Values estimated by a neural network for real and hypothetical materials

trigonal Ta3Al3In2As4N6 (No. 156)
functional: ML-B3LYP
remark: without LO-TO splitting
top zone-centre optical mode: 811 cm⁻¹

tetragonal Zn5OSe4 (No. 119)
functional: ML-r2SCAN+rVV10
remark: without LO-TO splitting
top zone-centre optical mode: 427 cm⁻¹

Sn (Fd-3m)
functional: ML-r²SCAN
remark: without LO-TO splitting
top zone-centre optical mode: 185 cm⁻¹

monoclinic ZnGa3SiN5 (No. 8)
functional: ML-r²SCAN
remark: without LO-TO splitting
top zone-centre optical mode: 829 cm⁻¹

orthorhombic Ca4GdIn7O16 (No. 33)
functional: ML-r²SCAN
remark: without LO-TO splitting
top zone-centre optical mode: 653 cm⁻¹

Zn3Te2S (Cc)
functional: ML-r2SCANh
remark: without LO-TO splitting
top zone-centre optical mode: 296 cm⁻¹

monoclinic BaNiPuO6 (No. 14)
functional: ML-r2SCAN+U
remark: without LO-TO splitting
top zone-centre optical mode: 773 cm⁻¹

triclinic Cd2Zn2PSe2Br (No. 1)
functional: ML-r2SCAN+rVV10
remark: without LO-TO splitting
top zone-centre optical mode: 332 cm⁻¹

monoclinic C6H4PbS2 (No. 4)
functional: ML-r2SCAN+rVV10
remark: without LO-TO splitting
top zone-centre optical mode: 3221 cm⁻¹

monoclinic SrCaHgSb2 (No. 11)
functional: ML-r2SCAN+rVV10
remark: without LO-TO splitting
top zone-centre optical mode: 204 cm⁻¹

tetragonal Sc10B4Ir3O17 (No. 99)
functional: ML-PBEsol+U
remark: without LO-TO splitting
top zone-centre optical mode: 1153 cm⁻¹

Zn5TeS4 (I-4m2)
functional: ML-r²SCAN
remark: without LO-TO splitting
top zone-centre optical mode: 328 cm⁻¹

CuCd3InS5 (P1)
functional: ML-r²SCAN
remark: without LO-TO splitting
top zone-centre optical mode: 320 cm⁻¹

Sr2Ca3Pb15Se20 (P21/c)
functional: ML-r2SCAN+rVV10
remark: without LO-TO splitting
top zone-centre optical mode: 187 cm⁻¹

orthorhombic Ba2La2O5 (No. 62)
functional: ML-r²SCAN
remark: without LO-TO splitting
top zone-centre optical mode: 569 cm⁻¹

rhombohedral Ba8NSe3S3 (No. 166)
functional: ML-r²SCAN
remark: without LO-TO splitting
top zone-centre optical mode: 256 cm⁻¹